Machine-learning estimates for known or invented materials (not calculations)

Formula	Symmetry	Functional	Remark	Result
orthorhombic Ru3GeBi5	Pmm2, orthorhombic	ML-r2SCAN+rVV10	-	bulk modulus 96 GPa
orthorhombic Y2Pt2W3SnS16	Cmm2, orthorhombic	ML-r2SCAN+rVV10	-	bulk modulus 20.1 GPa
Ba0.5Ca0.5TiO3–CaZr0.75Ti0.25O3 heterointerface grown on Ba0.5Ca0.5TiO3(001)	-	an ML model of a dielectric-dependent hybrid with spin–orbit coupling	this method failed a lab check	hole barrier from the first layer into the second 0.60 eV
vanadium nitride (100)/dysprosium oxide (110) interface	-	ML-r2SCAN+rVV10 with HSE06 band edges	this method failed a lab check; 4f levels left out	electron barrier 1.86 eV